Estimated by a model fitted to DFT

surrogate r2SCAN+rVV10 predicts that Fm-3m Au(100) on I4/mmm Ba4As2O(101) (remark: this method failed a lab check: work of separation) has a work of separation of 1.28 J/m².
surrogate r2SCAN+rVV10 gives NbP(103)/Ac<sub>2</sub>O<sub>3</sub>(01-11) (remark: this method failed a lab check: work of separation) a work of separation of 1.24 J/m².
surrogate r2SCAN+rVV10 gives cubic TaN(100)/CdZnTe<sub>2</sub>(100) [zincblende (110)] (remark: this method failed a lab check: work of separation) a work of separation of 0.81 J/m².
surrogate r2SCAN+rVV10 gives K<sub>2</sub>PdCl<sub>6</sub>(111)/Bi<sub>2</sub>Te<sub>3</sub>(0001) a work of separation of 0.22 J/m².
surrogate r2SCAN+rVV10 gives K<sub>2</sub>SiF<sub>6</sub>(110)/cubic La<sub>2</sub>O<sub>3</sub>(110) a work of separation of 0.56 J/m².
surrogate r2SCAN+rVV10 predicts that AlN(10-10)/IrF<sub>3</sub>(10-11) has a work of separation of 2.23 J/m².
surrogate r2SCAN+rVV10 predicts that Fd-3m HfMo2(111) on Pa-3 RuTe2(100) (remark: this method failed a lab check: work of separation) has a work of separation of 2.88 J/m².
surrogate r2SCAN+rVV10 predicts that P21/m ZrS3(001) on P-31m SrSb2O6(10-11) has a work of separation of 0.33 J/m².
surrogate r2SCAN+rVV10 predicts that P-31m Ta2N(11-2-1) on I-43d Th3P4(110) (remark: this method failed a lab check: work of separation) has a work of separation of 2.56 J/m².
surrogate r2SCAN+rVV10 gives Li(110) on Mo2N(001) (anti-anatase structure) (remark: this method has passed no lab check, and failed one on pairs that react) a work of separation of 2.29 J/m².
surrogate r2SCAN+rVV10 gives Ni<sub>3</sub>S<sub>2</sub>(01-12)/BaSnO<sub>3</sub>(100) (remark: this method failed a lab check: work of separation) a work of separation of 2.06 J/m².
surrogate r2SCAN+rVV10 gives Fm-3m La(100) on I4/mmm RbAgO(110) (remark: this method failed a lab check: work of separation) a work of separation of 1.85 J/m².
surrogate r2SCAN+rVV10 gives Cu<sub>3</sub>Au(111)/YMg(100) a work of separation of 2.82 J/m².
surrogate r2SCAN+rVV10 gives NiB(110)/ZrTe<sub>2</sub>(0001) a work of separation of 1.08 J/m².
surrogate r2SCAN+rVV10 gives MnIr(110)/SrCaGe(001) (remark: this method failed a lab check: work of separation) a work of separation of 2.26 J/m².
surrogate r2SCAN+rVV10 gives Ti<sub>2</sub>AlN(0001)/Mg<sub>2</sub>Si(110) (remark: this method failed a lab check: work of separation) a work of separation of 2.91 J/m².
surrogate r2SCAN+rVV10 predicts that Ti<sub>2</sub>O(0001)/YZn(111) has a work of separation of 3.07 J/m².
surrogate r2SCAN+rVV10 gives a film of Pt(111) on ZrC(110) (remark: this method has passed no lab check, and failed one on pairs that react) a work of separation of 4.92 J/m².
surrogate r2SCAN+rVV10 predicts that Cmm2 V2MoO8(010) on I41/amd TaBO4(110) has a work of separation of 1.09 J/m².
surrogate r2SCAN+rVV10 predicts that LiZn(100)/Pd(100) has a work of separation of 3.52 J/m².
surrogate r2SCAN+rVV10 predicts that Zn(0001)/Sn(110) has a work of separation of 0.98 J/m².
surrogate r2SCAN+rVV10 predicts that ZrTe(10-11)/FeAs<sub>2</sub>(001) (remark: this method failed a lab check: work of separation) has a work of separation of 2.61 J/m².
surrogate r2SCAN+rVV10 predicts that Fm-3m Cu(100) on P4/nmm SmSF(001) (remark: this method failed a lab check: work of separation) has a work of separation of 1.31 J/m².
surrogate r2SCAN+rVV10 gives TiSi(001)/Nb<sub>3</sub>Pt(111) a work of separation of 4.25 J/m².
surrogate r2SCAN+rVV10 predicts that Cu(110)/Co<sub>2</sub>MnAl(110) has a work of separation of 3.35 J/m².
surrogate r2SCAN+rVV10 gives NiAl(110)/CeO<sub>2</sub>(110) (remark: this method failed a lab check: work of separation) a work of separation of 1.32 J/m².
surrogate r2SCAN+rVV10 predicts that Pt<sub>3</sub>Si(10-1)/TiW(110) [bcc (110)] has a work of separation of 4.41 J/m².
surrogate r2SCAN+rVV10 gives Ag<sub>2</sub>BaSnS<sub>4</sub>(001)/BaTe(100) a work of separation of 0.6 J/m².
surrogate r2SCAN+rVV10 gives F-43m ZnSe(100) on F-43m AlP(110) a work of separation of 1.01 J/m².
surrogate r2SCAN+rVV10 predicts that MnGa(001)/Si<sub>2</sub>N<sub>2</sub>O(100) (remark: this method failed a lab check: work of separation) has a work of separation of 2.68 J/m².
surrogate r2SCAN+rVV10 gives Hf<sub>2</sub>Te(001)/SrO(100) (remark: this method failed a lab check: work of separation) a work of separation of 1.01 J/m².
surrogate r2SCAN+rVV10 predicts that cubic ZrO<sub>2</sub>(111)/GeSb<sub>2</sub>Te<sub>4</sub>(0001) has a work of separation of 0.33 J/m².